Machine-learning estimates, not calculations

Crystal & Method & Remark & Result \\
\hline
Fm-3m Au(111) on P63/mmc K3As(10-10) & ML-r2SCAN+rVV10 & this method failed a lab check: work of separation & work of separation (WoS) 0.76 J/m² \\
Co(111) [Fm-3m] on a Na$_2$S(110) [Fm-3m] substrate & ML-r2SCAN+rVV10 & this method failed a lab check: work of separation & work of separation (WoS) 1.11 J/m² \\
Ag(110) [Fm-3m] on a ZnCr$_2$O$_4$(110) [Fd-3m] substrate & ML-r2SCAN+rVV10 & this method failed a lab check: work of separation & work of separation (WoS) 1.33 J/m² \\
P63/mmc MnAs(10-10) on F-43m SiGe(110) & ML-r2SCAN+rVV10 & this method failed a lab check: work of separation & work of separation (WoS) 2.04 J/m² \\
Be(0001) on WB(112) (α-MoB structure) & ML-r2SCAN+rVV10 & this method has passed no lab check, and failed one on pairs that react & interfacial cleavage energy 3.51 J/m² \\
V$_3$B$_4$(110) [Immm] on a ScTe(10-10) [P6$_3$/mmc] substrate & ML-r2SCAN+rVV10 & - & work of separation (WoS) 1.33 J/m² \\
Cmcm SrSn(111) on P213 FeSi(110) & ML-r2SCAN+rVV10 & this method failed a lab check: work of separation & work of separation (WoS) 1.84 J/m² \\
I4/mmm TiH2(112) on Fm-3m NaI(100) & ML-r2SCAN+rVV10 & this method failed a lab check: work of separation & work of separation (WoS) 0.51 J/m² \\
YPt$_3$(110) [Pm-3m] on a LiTl(100) [Pm-3m] substrate & ML-r2SCAN+rVV10 & - & work of separation (WoS) 3.03 J/m² \\
F-43m GaAs(111)B on Cmce KO(111) & ML-r2SCAN+rVV10 & - & work of separation (WoS) 0.87 J/m² \\
CoSn(20-21) [P6/mmm] on a Hf(10-11) [P6$_3$/mmc] substrate & ML-r2SCAN+rVV10 & - & work of separation (WoS) 3.49 J/m² \\
Cmcm LaRh(111) on Fdd2 Y3Ge5(001) & ML-r2SCAN+rVV10 & - & work of separation (WoS) 2.19 J/m² \\
TiSi$_2$(111) (C54 type) covered by La(001) & ML-r2SCAN+rVV10 & this method has passed no lab check, and failed one on pairs that react & interfacial cleavage energy 2.65 J/m² \\
Pnnm CrB4(100) on Fm-3m Cu(110) & ML-r2SCAN+rVV10 & - & work of separation (WoS) 3.78 J/m² \\
Ir$_4$Si$_5$(001) [P2$_1$/m] on an In(101) [I4/mmm] substrate & ML-r2SCAN+rVV10 & - & work of separation (WoS) 2.02 J/m² \\
PdCu$_3$(110) [Pm-3m] on a SrSb$_2$O$_6$(10-12) [P-31m] substrate & ML-r2SCAN+rVV10 & this method failed a lab check: work of separation & work of separation (WoS) 1.59 J/m² \\
Mo(110) on PtSi(011) (MnP structure) & ML-r2SCAN+rVV10 & this method has passed no lab check, and failed one on pairs that react & interfacial cleavage energy 3.83 J/m² \\
WN(10-12) [P-6m2] on a RuAl(110) [Pm-3m] substrate & ML-r2SCAN+rVV10 & - & work of separation (WoS) 4.39 J/m² \\
In(101) [I4/mmm] on a Sc$_3$InN(110) [Pm-3m] substrate & ML-r2SCAN+rVV10 & - & work of separation (WoS) 1.84 J/m² \\
In(110) [I4/mmm] on a CoPt(001) [P4/mmm] substrate & ML-r2SCAN+rVV10 & - & work of separation (WoS) 2.9 J/m² \\
rutile-type ZnF$_2$(110) covered by CuPd(110) & ML-r2SCAN+rVV10 & this method failed a lab check: a work of adhesion's change between two substrates & interfacial cleavage energy 0.75 J/m² \\
BaF$_2$(111) [Fm-3m] on a GeSe(001) [Pnma] substrate & ML-r2SCAN+rVV10 & - & work of separation (WoS) 0.19 J/m² \\
P-3m1 PtTe2(0001) on F-43m InP(111)A & ML-r2SCAN+rVV10 & this method failed a lab check: work of separation & work of separation (WoS) 0.67 J/m² \\
MnAl(001) [P4/mmm] on an IrGe$_4$(10-11) [P3$_1$21] substrate & ML-r2SCAN+rVV10 & - & work of separation (WoS) 2.78 J/m² \\
P42/mnm GeO2(110) on Pnnm FeSe2(001) & ML-r2SCAN+rVV10 & - & work of separation (WoS) 0.44 J/m² \\
CuPd(110) on YVO4(110) (zircon structure) & ML-r2SCAN+rVV10 & this method failed a lab check: a work of adhesion's change between two substrates & interfacial cleavage energy 0.83 J/m² \\
Si-ended A15-type V$_3$Si(111) covered by NiAl(110) & ML-r2SCAN+rVV10 & this method has passed no lab check, and failed one on pairs that react & interfacial cleavage energy 3.33 J/m² \\
Rh(111) [Fm-3m] on a SeO$_2$(100) [P4$_2$/mbc] substrate & ML-r2SCAN+rVV10 & this method failed a lab check: work of separation & work of separation (WoS) 0.92 J/m² \\
YSi$_2$(10-11) [P6/mmm] on a Ni$_2$B(110) [I4/mcm] substrate & ML-r2SCAN+rVV10 & - & work of separation (WoS) 3.62 J/m² \\
Cu$_2$GeSe$_3$(010) [Cc] on a ZrGeTe$_4$(010) [Cmc2$_1$] substrate & ML-r2SCAN+rVV10 & - & work of separation (WoS) 0.34 J/m² \\
FePd(001) [P4/mmm] on a BaNb$_4$O$_6$(001) [P4/mmm] substrate & ML-r2SCAN+rVV10 & - & work of separation (WoS) 2.79 J/m² \\
Pm-3m ZrRh3(111) on Fd-3m ScNi2(110) & ML-r2SCAN+rVV10 & - & work of separation (WoS) 4.3 J/m² \\